None of the values below was calculated or measured; each is a machine-learned estimate of what the named method would yield. Some random noise has been added.

When an overlayer of Ru(0001) on B-terminated ZrB₂(0001) with 3.8 Al atoms per square nanometre at the buried interface (remark: this method has passed no lab check, and failed one on pairs that react) is treated with ML-predicted r2SCAN+rVV10, the relaxed interfacial work of separation is 2.94 J m⁻².
What does ML-predicted r2SCAN+rVV10 give for the relaxed separation work (lower of the values for leaving the impurity on the film or on the substrate) of PtCoO₂(011̄2) coated with TiAl(101), with S impurities at 4.3e14 cm⁻² at the boundary (remark: this method has passed no lab check, and failed one on pairs that react)? 1.7 J m⁻².
For TiN(001) bonded to NiSi₂(110) with N at an areal density of 6.1 nm^-2 in between (remark: not checked against measurements), the impurity-modified work of separation at the ML-predicted r2SCAN level of theory is 1.12 J m⁻².
Modelling the Nb(110)/MgF₂(101) stack with 3.9 atoms/nm² of S between the layers (remark: this method failed a lab check: a work of adhesion's change between two substrates) with ML-predicted r2SCAN+rVV10, one finds that the relaxed separation energy per unit area is 0.5 J m⁻².
System: the Ni(001)/baddeleyite-type ZrO₂(1̄11) stack with 0.12 ML of H between the layers (remark: not checked against measurements); functional: ML-predicted r2SCAN; relaxed work of adhesion: 1.07 J m⁻².
Entry for the Nb(110)/Ta₂C(0001) interface with 10.8 atoms of O per square nanometre (remark: not checked against measurements): ML-predicted r2SCAN interfacial work of separation (both surfaces relaxed, impurity retained by the one that binds it more strongly) = 2.4 J m⁻².
Checked the ML-predicted r2SCAN work of separation (relaxed separated slabs minus the joined interface, per unit area, with the impurity on its preferred side) for the Ag(111)/W₂C(111) interface after the addition of 1.3e15 Cl atoms per square centimetre (remark: not checked against measurements) and got about 1.0 J m⁻².
The ML-predicted r2SCAN+rVV10 functional places the relaxed work of separation (cost per unit area of detaching the film, with the impurity on the more favourable face) for the NiAl(110)/B-terminated YB₂(0001) interface with F at a dose of 6.4e14 cm^-2 (remark: this method has passed no lab check, and failed one on pairs that react) at about 2.10 J m⁻².
Checked the ML-predicted r2SCAN+rVV10 work of adhesion (energy per area to part the interface into relaxed surfaces, leaving the impurity where the energy is lower) for the Cu(001)-on-corundum-type Al₂O₃(0001) interface carrying 8.5e14 N atoms per square centimetre (remark: this method failed a lab check: a work of adhesion's change between two substrates) and got 0.8 J m⁻².
We report the ML-predicted r2SCAN interfacial work of separation for Pb(111) deposited over 1.2e15 atoms/cm² of O on B-terminated ZrB₂(0001) (remark: not checked against measurements) as 0.33 J m⁻².
In ML-predicted r2SCAN+rVV10, the relaxed separation work (lower of the values for leaving the impurity on the film or on the substrate) associated with the Cr(110)/Ta₂C(0001) boundary decorated with O at 0.62 monolayer coverage (remark: this method has passed no lab check, and failed one on pairs that react) is about 2.0 J m⁻².
Next is Bi(0001) on LaB₆(111) with an amount of O equivalent to 1.57 ML between them (remark: this method has passed no lab check, and failed one on pairs that react), where ML-predicted r2SCAN+rVV10 puts the relaxed interfacial work of separation at 0.41 J m⁻².
The ML-predicted r2SCAN+rVV10 functional places the work of separation for Mo(110) bonded to Sr-terminated SrHfO₃(010) with H at a dose of 6.0e14 cm^-2 in between (remark: this method failed a lab check: a work of adhesion's change between two substrates) at about 1.0 J m⁻².
In the case of a film of Li(110) on TaN-terminated Ta₂N(1̄21̄1) with 0.67 ML of O at the interface (remark: not checked against measurements), the film-substrate work of separation (including relaxation, with the impurity remaining on the surface where it is more stable) from ML-predicted r2SCAN is 1.88 J m⁻².
Next is TiAl(101) on polar orthorhombic hafnia-type HfO₂(210) with an amount of N equivalent to 0.88 ML where the two meet (remark: this method failed a lab check: a work of adhesion's change between two substrates), where ML-predicted r2SCAN+rVV10 puts the relaxed work of separation at about 1.42 J m⁻².
Result for a film of Ir(001) on Bi₂O₃(010) with C impurities at 4.1e14 cm⁻² at the interface (remark: not checked against measurements), ML-predicted r2SCAN level, film-substrate work of separation (including relaxation, with the impurity remaining on the surface where it is more stable): about 0.7 J m⁻².
For Pd(001) on β-silicon nitride-type Si₃N₄(0001) with C impurities at 9.3e14 cm⁻² between them (remark: not checked against measurements), the work of separation (relaxed separated slabs minus the joined interface, per unit area, with the impurity on its preferred side) at the ML-predicted r2SCAN level of theory is 1.7 J m⁻².
Going by ML-predicted r2SCAN, the relaxed work of separation (impurity left on the energetically preferred surface) for the Be(0001)/KBr(110) stack with 12.7 atoms/nm² of F between the layers (remark: not checked against measurements) should be 0.0 J m⁻².
